rhombohedral SnMnCd2O6 (R3, #146), Cd-on-Sn antisite defect (CdSn), at the chemical potential limit most favorable to the defect by ML-r2SCAN with HSE06 band edges (remark: further charges may be stable) => defect formation energy E^f for a mid-gap Fermi level 2.76 eV
monoclinic yttrium pyrogermanate (Y2Ge2O7) (P21/m, #11), Au incorporated on the O sublattice (AuO), at the chemical potential limit most favorable to the defect by ML-r2SCAN with HSE06 band edges (remark: further charges may be stable) => defect formation energy E^f for a mid-gap Fermi level 2.65 eV
trigonal Ge2As2Se5 (P-3m1, #164), C in an interstitial position (C_i) by an ML model of the study of a defect (r2SCAN+rVV10, against HSE06's band edges) (remark: further charges may be stable) => ΔE_f of the defect at midgap under optimal growth conditions for its formation 2.03 eV
monoclinic Zn3AsON3 (Cm, #8), H in an interstitial position (H_i) by an ML model of the study of a defect (r2SCAN, against HSE06's band edges) (remark: further charges may be stable) => ΔE_f of the defect at midgap under optimal growth conditions for its formation 0.60 eV
Be2Si2SbP3 (C2), Si vacancy, in the growth that favours it most by ML-r2SCAN+rVV10 with HSE06 band edges (remark: further charges may be stable) => defect formation energy E^f for a mid-gap Fermi level 2.42 eV
TaCu3Sn2Te5Se (Pm), interstitial H by an ML model of the study of a defect (r2SCAN+rVV10, against HSE06's band edges) (remark: further charges may be stable) => ΔE_f of the defect at midgap under optimal growth conditions for its formation 1.33 eV
rhombohedral indium fluoride (InF3) (R-3c, #167), Hf incorporated on the In sublattice (HfIn), at the chemical potential limit most favorable to the defect by ML-r2SCAN with HSE06 band edges (remark: further charges may be stable) => defect formation energy E^f for a mid-gap Fermi level -2.24 eV
monoclinic W2InCuO8 (C2/c, #15), Cl incorporated on the O sublattice (ClO), at the chemical potential limit most favorable to the defect by ML-r2SCAN with HSE06 band edges (remark: further charges may be stable) => defect formation energy E^f for a mid-gap Fermi level 2.54 eV
CuMg2GaSe4 (I-42m), Si on Ga's site, in the growth that favours it most by ML-r2SCAN with HSE06 band edges (remark: further charges may be stable) => defect formation energy E^f for a mid-gap Fermi level 0.48 eV
hexagonal PuBa3LiTe4I3 (P63, #173), Sb incorporated on the Te sublattice (SbTe) by an ML model of the study of a defect (r2SCAN, against HSE06's band edges) (remark: further charges may be stable) => ΔE_f of the defect at midgap under optimal growth conditions for its formation 1.30 eV
triclinic Al4Si13O32 (P1, #1), interstitial Al (Al_i), at the chemical potential limit most favorable to the defect by ML-r2SCAN with HSE06 band edges (remark: further charges may be stable) => defect formation energy E^f for a mid-gap Fermi level 3.71 eV
triclinic PaBaRbSe4 (P-1, #2), Ba-on-Pa antisite defect (BaPa), at the chemical potential limit most favorable to the defect by ML-r2SCAN with HSE06 band edges (remark: further charges may be stable) => defect formation energy E^f for a mid-gap Fermi level 1.75 eV
orthorhombic antimony sulfide (Sb2S3) (Pnma, #62), Se incorporated on the S sublattice (SeS), at the chemical potential limit most favorable to the defect by ML-r2SCAN+rVV10 with HSE06 band edges (remark: further charges may be stable) => defect formation energy E^f for a mid-gap Fermi level 0.01 eV
CsLuSe2 (R-3m), interstitial H, in the growth that favours it most by ML-r2SCAN+rVV10 with HSE06 band edges (remark: further charges may be stable) => defect formation energy E^f for a mid-gap Fermi level 1.94 eV
tetragonal AlGaSb2 (I-42d, #122), C incorporated on the Sb sublattice (CSb), at the chemical potential limit most favorable to the defect by ML-r2SCAN+rVV10 with HSE06 band edges (remark: further charges may be stable) => defect formation energy E^f for a mid-gap Fermi level 1.70 eV
hexagonal Zn2CuCa2P3 (P63/mmc, #194), Li incorporated on the Zn sublattice (LiZn), at the chemical potential limit most favorable to the defect by ML-r2SCAN with HSE06 band edges (remark: further charges may be stable) => defect formation energy E^f for a mid-gap Fermi level -0.66 eV